Machine-learning estimates for possibly hypothetical materials (not simulated directly).

## ZrHfS4 bilayer
ML-r²SCAN+rVV10 results
remark: this method failed a lab check
W_sep: 0.274 J m⁻²

## FeC2O2S2 bilayer
ML-r²SCAN+rVV10 results
remark: this method failed a lab check
W_sep: 0.209 J m⁻²